Machine-learning estimates, not calculations

InP (indium phosphide) in F-43m, migration of the titanium interstitial, zinc-blende, q=+1 by surrogate r²SCAN => migration barrier 1.34 eV
Y3Al5O12 (yttrium aluminum oxide) in Ia-3d, migration of the ruthenium interstitial, garnet, q=+1 by estimated HSE06 => migration barrier 1.06 eV
Al2O3 in C2/m, Sb migration by the vacancy mechanism, θ-phase, on Al's site, paired with a vacancy of Al, charge -1 by ML-r²SCAN => migration barrier 3.18 eV
AlAs in F-43m, Zr migration by the interstitial mechanism, zinc-blende, charge +1 by ML-r²SCAN => migration barrier 2.13 eV
ZnS (zinc sulfide) in F-43m, diffusion of the As_S-V_S complex, zinc-blende, q=0 by ML-predicted r²SCAN => migration barrier 2.21 eV
Ga2O3 (gallium oxide) in C2/m, migration of the silver interstitial, β-phase, q=+2 by ML-estimated r²SCAN => migration barrier 0.32 eV
GaAs (gallium arsenide) in F-43m, migration of the tungsten interstitial, zinc-blende, q=+1 by ML-estimated r²SCAN => migration barrier 1 eV
ZrO2 (zirconium oxide) in P42/nmc, migration of the arsenic interstitial, tetragonal, q=+1 by ML-predicted HSE06 => migration barrier 1.46 eV
HfO2 (hafnium oxide) in P21/c, diffusion of the N_O-V_O complex, monoclinic, q=-1 by surrogate HSE06 => migration barrier 3.19 eV
SnO2 in P42/mnm, Re migration by the interstitial mechanism, rutile, charge +2 by estimated r²SCAN => migration barrier 1.71 eV
TiC (titanium carbide) in Fm-3m, diffusion of the Fe_C-V_C complex, rock-salt by ML-predicted r²SCAN => migration barrier 4.65 eV
HfSiO4 in I41/amd, migration of the molybdenum interstitial, zircon-type, q=+6 by surrogate HSE06 => migration barrier 1.39 eV
SiC in P63mc, N migration by the interstitial mechanism, 4H, charge -3 by ML-HSE06 => migration barrier 2.54 eV
YF3 (yttrium fluoride) in Pnma, diffusion of the Se_F-V_F complex, orthorhombic, q=-2 by surrogate r²SCAN => migration barrier 2.34 eV
GaP in F-43m, N migration by the interstitial mechanism, zinc-blende, charge 0 by ML-r²SCAN => migration barrier 1.36 eV
Si in Fd-3m, Co migration by the vacancy mechanism, diamond-cubic, on Si's site, paired with a vacancy of Si, charge +1 by surrogate r²SCAN => migration barrier 1.42 eV
AlN (aluminum nitride) in P63mc, migration of the iron interstitial, wurtzite, q=+3 by ML-predicted HSE06 => migration barrier 2.13 eV
ZnSe (zinc selenide) in F-43m, migration of the molybdenum interstitial, zinc-blende, q=+3 by surrogate r²SCAN => migration barrier 1.34 eV
ZnO (zinc oxide) in P63mc, migration of the nitrogen interstitial, wurtzite, q=+3 by ML-r²SCAN => migration barrier 1.46 eV
MoS2 (molybdenum sulfide) in P63/mmc, migration of the oxygen interstitial, bulk 2H, q=0 by ML-estimated r²SCAN => migration barrier 1.36 eV
YOF in R-3m, Cr migration by the interstitial mechanism, rhombohedral, charge +2 by estimated HSE06 => migration barrier 1.58 eV
TiO2 (titanium oxide) in P42/mnm, diffusion of the Se_O-V_O complex, rutile, q=+2 by ML-estimated r²SCAN => migration barrier 2.07 eV
BAs in F-43m, diffusion of the Mn_B-V_B complex, zinc-blende, q=-3 by ML-predicted r²SCAN => migration barrier 3.6 eV
BN in F-43m, migration of the gold interstitial, zinc-blende, q=-1 by ML-estimated r²SCAN => migration barrier 2.67 eV